Q: What does ML-r2SCAN+rVV10 give for non-crystalline HfO₂–BaO–P₂O₅ (42.1 mol% HfO₂, 40.9 mol% BaO, 17 mol% P₂O₅) (remark: a learned potential made the glass)?
A: The mean cationic coordination number ⟨CN⟩ is 5.99.

Q: What does ML-r2SCAN+rVV10 give for ScPO₄(110)/As₂O₅(100)?
A: The minimum atom–atom distance between film and substrate is 1.89 Å.

Q: What does ML-hybrid DFT (HSE06) give for Na6Zr2O7 (space group P-1)?
A: The predicted minimum direct band gap with spin-orbit coupling is 4.75 eV.

Q: What does ML-DFT (r2SCAN) give for the (102) surface plane of Ga₂GeSe (space group I4̄2d, #122) (from the bulk band edges)?
A: The CBM depth below vacuum is 4.15 eV.